The ML-estimated bulk modulus of RbZnCl₃ at room temperature is 17.5 GPa.

The ML-estimated bulk modulus of Fe2BiO5 at room temperature is 112 GPa.

The ML-estimated bulk modulus of B₀.₈C₀.₂N₀.₆₇ at room temperature is 421 GPa.

The ML-estimated bulk modulus of Zn₀.₉₆Cu₀.₀₂₇Ni₀.₀₀₃Pb₀.₀₁CO₃ at room temperature is 126 GPa.

The ML-estimated bulk modulus of Ba3Al2Ge3O12 at room temperature is 95 GPa.

The ML-estimated bulk modulus of Sc₂Ir₂O₇ at room temperature is 194 GPa.

The ML-estimated bulk modulus of AsPRh at room temperature is 175 GPa.